Properties predicted by machine learning for materials that may not exist (not simulated directly):

When amorphous Zr96Lu4 oxynitride with 42% N is calculated with ML-r2SCAN (remark: a learned potential made the glass), the εs is 28.7.